iron-nickel-boron metallic glass (80 at.% Fe, 3 at.% Ni and 17 at.% B) | ML-DFT-r2SCAN (remark: a learned potential made the glass; the modulus is about 15% above a fully relaxed glass's) | elastic modulus (E): 167 GPa
a-Sn$_{23.4}$Zn$_{7.9}$Si$_{4.7}$O$_{64}$ | ML-r2SCAN+rVV10 (remark: a learned potential made the glass) | elastic modulus (E): 113 GPa
amorphous germanium-tellurium-selenium (46 at.% Ge, 17 at.% Te and 37 at.% Se) | ML-r2SCAN+rVV10 (remark: a learned potential made the glass) | elastic modulus (E): 26.6 GPa
a-Al$_{32.4}$Hf$_{3.5}$Zr$_{1.6}$Y$_{1.6}$O$_{61}$ | ML-r2SCAN+rVV10 (remark: a learned potential made the glass) | elastic modulus (E): 156 GPa
cobalt-zinc-boron metallic glass (91 at.% Co, 5 at.% Zn and 4 at.% B) | ML-DFT-r2SCAN (remark: a learned potential made the glass; the modulus is about 15% above a fully relaxed glass's) | elastic modulus (E): 150 GPa
amorphous Ni82Ba14La4 | ML-DFT-r2SCAN (remark: a learned potential made the glass; the modulus is about 15% above a fully relaxed glass's) | elastic modulus (E): 61 GPa
a-Zn$_{43.9}$La$_{4.9}$O$_{51.2}$ | ML-r2SCAN+rVV10 (remark: a learned potential made the glass) | elastic modulus (E): 85 GPa
a-Si$_{20.8}$Ti$_{5.7}$Zn$_{5.7}$Al$_{3.6}$O$_{64.2}$ | ML-r2SCAN+rVV10 (remark: a learned potential made the glass) | elastic modulus (E): 71 GPa
a-Sc$_{13.9}$La$_{11.3}$Ti$_{9.4}$Zr$_{3}$O$_{62.5}$ | ML-r2SCAN+rVV10 (remark: a learned potential made the glass) | elastic modulus (E): 111 GPa
a-Ge$_{21.3}$Zr$_{8.3}$Ti$_{3.7}$O$_{66.7}$ | ML-r2SCAN+rVV10 (remark: a learned potential made the glass) | elastic modulus (E): 70 GPa
a-Zr$_{21.8}$Ta$_{5}$Al$_{4.7}$Y$_{2}$O$_{66.4}$ | ML-r2SCAN+rVV10 (remark: a learned potential made the glass) | elastic modulus (E): 133 GPa
a-Ga$_{22.5}$Mg$_{9.5}$Zn$_{6.9}$In$_{4.3}$O$_{56.7}$ | ML-r2SCAN+rVV10 (remark: a learned potential made the glass) | elastic modulus (E): 110 GPa
amorphous tungsten-selenium (8 at.% W and 92 at.% Se) | ML-r2SCAN+rVV10 (remark: a learned potential made the glass) | elastic modulus (E): 13.2 GPa
amorphous silicon-antimony-selenium-sulfur (8 at.% Si, 32 at.% Sb, 22 at.% Se and 38 at.% S) | ML-r2SCAN+rVV10 (remark: a learned potential made the glass) | elastic modulus (E): 17.5 GPa
amorphous arsenic-selenium-sulfur (13 at.% As, 55 at.% Se and 32 at.% S) | ML-r2SCAN+rVV10 (remark: a learned potential made the glass) | elastic modulus (E): 11.2 GPa
amorphous W44B35Na21 oxide | ML-r2SCAN+rVV10 (remark: a learned potential made the glass) | elastic modulus (E): 33.5 GPa